Machine-learning estimates, not calculations

Formula  Theory  Work of separation [J/m²]
P4mm BaTiO3(110) on F-43m AlP(110)  estimated r2SCAN+rVV10  1.8
Pd(111) on a Pd<sub>4</sub>Se(001) substrate  estimated r2SCAN+rVV10  3.1